compound & symmetry & functional & remark & result \\
\hline
Li2CaTiO4 & Pmn21 & ML-HSE & - & estimated band gap 6.4 eV \\
Nb$_{36}$OsSi$_{23}$ & Pmm2, no. 25 & ML-r²SCAN & - & plasma frequency 2.2 eV \\
Ca$_5$V$_4$O$_{15}$ & P321, no. 150 & ML-r²SCAN & - & electronic permittivity by r2SCAN 4.4 \\
a-Ta$_2$O$_5$-ZrO$_2$-Nb$_2$O$_5$ (molar ratio 65.8:29.1:5.1) & - & ML-r2SCAN+rVV10 & a learned potential made the glass & formation energy -3.1 eV/atom \\
amorphous W79Si21 oxynitride with 48% N & - & ML-r²SCAN & a learned potential made the glass & static dielectric constant 15 \\
Y$_4$FeSiO$_8$ & P$\bar{1}$, no. 2 & ML-r²SCAN & - & static permittivity 16 \\
Pr$_5$Sc$_3$O$_{12}$ & R$\bar{3}$, no. 148 & ML-r²SCAN & 4f levels left out & estimated band gap 4.4 eV \\
In0.3125Al0.125Ga0.5625P/In0.125Al0.125Ga0.75As on InAs(001) & - & ML-HSE06+SOC & this method failed a lab check & hole barrier from the first layer into the second -0.2 eV \\